Machine-learning estimates for known or invented materials.

- Ca3La3VPd7Au4 (P4/mmm): ML-r2SCAN meta-GGA vt 1.72 km s⁻¹
- SiNi4AsPPd4 (P31m, trigonal): ML-r2SCAN meta-GGA vt 2.21 km s⁻¹
- Ga3Ba7O2 (Cmmm, orthorhombic): ML-r2SCAN meta-GGA vt 1.82 km s⁻¹
- SrNi3Cu4 (P3m1): ML-r2SCAN+rVV10 vt 2.45 km s⁻¹
- HfY4N4 (I4/m, tetragonal): ML-r2SCAN meta-GGA vt 3.86 km s⁻¹
- Au20W20Y2La3Ca5 (R-3m, rhombohedral): ML-r2SCAN meta-GGA vt 1.95 km s⁻¹
- AgInSiS4 (I-4): ML-r2SCAN meta-GGA vt 2.04 km s⁻¹
- BCu3Mn3AsO12 (R-3): ML-r2SCAN+U vt 4.08 km s⁻¹
- NaAgSe4 (I-42d): ML-r2SCAN+rVV10 vt 1.53 km s⁻¹
- PdFeAl2C (P4/mmm, tetragonal): ML-r2SCAN meta-GGA vt 3.81 km s⁻¹
- RuSc3V4 (Pmmm, orthorhombic): ML-r2SCAN meta-GGA vt 3.13 km s⁻¹
- VB3 (R-3m): ML-r2SCAN meta-GGA vt 6.56 km s⁻¹
- SnZn4Pd3Sr2 (P-4m2, tetragonal): ML-r2SCAN meta-GGA vt 1.65 km s⁻¹
- Ir7Nb (Fm-3m, cubic): ML-r2SCAN meta-GGA vt 3.36 km s⁻¹
- IrCoFeZnO6 (P4mm, tetragonal): ML-r2SCAN+U vt 2.84 km s⁻¹
- HfBi2CaO6 (R3, rhombohedral): ML-r2SCAN meta-GGA vt 1.66 km s⁻¹